Surrogate-model predictions

At the ML-DFT-HSE06 level, Cu on Mo's site next to Na on Mo's site in 2H-MoS2 (space group P63/mmc) shows a binding energy (positive if they attract) (Cu_Mo(0) + Na_Mo(-1) + h⁺ → Cu_Mo–Na_Mo(0)) of 1.41 eV.
At the ML-estimated DFT-HSE06 level, an Al substitutional on W paired with a Mo substitutional on W in 2H-tungsten(IV) selenide (space group P63/mmc) shows a binding energy (positive if they attract) (Al_W(0) + Mo_W(0) → Al_W–Mo_W(0)) of -0.03 eV.
At the surrogate DFT-HSE06 level, an As substitutional on Al paired with N on the Al site in AlN (aluminium nitride) shows a binding energy (positive if they attract) (Fermi level at the valence band's top) of -1.65 eV.
At the estimated DFT-HSE06 level, a C substitutional on O paired with an In substitutional on Al in corundum (aluminium oxide) shows a binding energy (positive if they attract) (C_O(+6) + In_Al(0) → C_O–In_Al(+6)) of 0.11 eV.
According to ML-predicted DFT-HSE06, Cu on Zr's site next to F on O's site in HfZrO4 (space group Pc) (an ordered alloy) has a binding energy (positive if they attract) (Cu_Zr(-3) + F_O(-1) → Cu_Zr–F_O(-4)) of 0.66 eV.
At the estimated DFT-HSE06 level, an Al substitutional on Hf paired with a Lu substitutional on Hf in monoclinic hafnium dioxide shows a binding energy (positive if they attract) (Al_Hf(-1) + Lu_Hf(-1) → Al_Hf–Lu_Hf(-2)) of -0.01 eV.
At the surrogate DFT-HSE06 level, a Ca substitutional on Si paired with a Nb substitutional on Si in low quartz (silicon dioxide) shows a binding energy (positive if they attract) (Ca_Si(-2) + Nb_Si(+1) → Ca_Si–Nb_Si(-1)) of 2.3 eV.
At the estimated DFT-HSE06 level, Cu at a substitutional site paired with S at a substitutional site in C (carbon) (space group Fd-3m) shows a binding energy (positive if they attract) (Cu_C(-1) + S_C(+2) → Cu_C–S_C(+1)) of 4.27 eV.
At the ML-DFT-HSE06 level, a C substitutional on Mg paired with a Li interstitial in MgO (magnesia) shows a binding energy (positive if they attract) (Fermi level at mid-gap) of 0 eV.
At the ML-estimated DFT-HSE06 level, I on O's site next to W on Zr's site in monoclinic ZrO2 (space group P21/c) shows a binding energy (positive if they attract) (between neutral defects) of 1.05 eV.
At the ML-DFT-HSE06 level, a Li substitutional on Zn paired with a Te substitutional on O in ZnO (zinc(II) oxide) shows a binding energy (positive if they attract) (between neutral defects) of 1.65 eV.
At the ML-estimated DFT-HSE06 level, Cl at a substitutional site paired with Sb at a substitutional site in Si (elemental silicon) shows a binding energy (positive if they attract) (Fermi level at the conduction band's bottom) of 1.23 eV.
At the surrogate DFT-HSE06 level, a Ta substitutional on Ga paired with a H interstitial in GaN (gallium(III) nitride) shows a binding energy (positive if they attract) (Ta_Ga(0) + H_i(+1) → Ta_Ga–H_i(+1)) of 1.51 eV.
At the estimated DFT-HSE06 level, In on Sc's site next to Zn on Sc's site in cubic Sc2O3 (space group Ia-3) shows a binding energy (positive if they attract) (Fermi level at mid-gap) of 0.09 eV.
According to ML-DFT-HSE06, a Mg substitutional on Si paired with a H interstitial in zincblende SiGe (space group F-43m) (an ordered alloy) has a binding energy (positive if they attract) (Fermi level at mid-gap) of 1.15 eV.
At the ML-DFT-HSE06 level, a Sb substitutional on Sn paired with a Sr substitutional on Sn in rutile stannic oxide shows a binding energy (positive if they attract) (Sb_Sn(+1) + Sr_Sn(0) → Sb_Sn–Sr_Sn(+1)) of 0.35 eV.